Estimates for ideal, clean interfaces

estimated r²SCAN+rVV10 gives TmTl(111) on top of CdBr$_{2}$(0001) (remark: this method failed a lab check: work of separation) a work of separation of 0.95 J/m².
estimated r²SCAN+rVV10 predicts that TaO$_{2}$(100) on top of Ni$_{2}$Ge(101) has a work of separation of 1.29 J/m².
estimated r²SCAN+rVV10 gives Fm-3m Rh2P(111) on Pbcn V2C(010) a work of separation of 4.2 J/m².
estimated r²SCAN+rVV10 gives MoP(10$\bar{1}$1) on top of CoSi$_{2}$(110) a work of separation of 3.62 J/m².